Estimates, from a fitted model

For each compound: ML-estimated volume per atom [Å³ per atom]; ML-estimated hardness [HV]; ML-estimated total thermal conductivity [W/mK]; ML-estimated formation enthalpy [eV/atom]
NaCaAl = 29 220 23 -0.17
SrIn9Ir2 = 24 270 19 -0.32
Si13H8O = 16.2 450 6.6 -0.07
Sn2BrF3 (P212121) = 22 120 1.0 -1.95
SrAu2Se2 = 25 100 1.5 -0.86
Zn0.6Ba0.4S = 23 240 1.2 -1.60
CuOs2Si2 = 13.4 1100 17 -0.26
Nd4Ge2S3O7 = 16.2 608 2.2 -2.84
Cs2Zr2NiH6 = 17.0 350 3.1 -0.42
KScAs2O7 = 14.9 450 2.7 -2.23
Na3Y2In3Se9 = 27 180 1.1 -1.30
AsCe2RbS5 = 26 210 0.9 -1.70
La2Be2SiO7 = 11.8 1100 3.4 -3.52
CeN0.95C0.05 (Fm-3m) = 15.9 1500 13 -1.72
Ti2Se8Br2O17 = 15.7 330 1.5 -1.32
TmSiPt2 (P6222) = 17.0 651 12 -1.16
HfRh4Fe = 14.6 490 17 -0.52
C5F3Te = 15.1 190 2.4 -0.45
CsTe2AuO8 = 15.9 480 2.7 -1.06
NdH8C5SN11 = 11.5 180 1.7 -0.15
NaInBH3Se2O10 = 11.5 300 1.9 -1.45
Li2MgH4 (Pnma) = 9.7 230 5.5 -0.35
HoRhSb4.6Ga0.4 = 24 410 4.5 -0.56
Mn3Ga2Co5Si5 = 12.2 900 8 -0.42
Cu22Zr = 12.2 450 80 -0.03
YbNiB5O10 = 8.8 1800 7.3 -2.78
Li6Er3In3Au5 = 19.0 310 20 -0.62
MnH6C8O4 = 11.4 240 3.0 -0.47
Cs2MgO2 (I4/mmm) = 22 240 1.2 -1.95
Ta4Cu3Sb16 (C2/m) = 23 390 15 -0.13
CaPdMoO6 = 12.6 519 4.2 -1.87
BiAuF6 = 15.3 160 1.0 -1.65